Estimated by a model fitted to DFT

[ML-HSE06] wurtzite ZnO, interstitial Cr next to interstitial H: binding energy (positive if they attract) (between neutral defects) = 0.46 eV
[ML-estimated HSE06] monoclinic ZrO2, Ba-on-Zr substitution directly beside the Si-on-Zr substitution (remark: shallow levels aren't counted): transition level below conduction band (0/-2) = 3.32 eV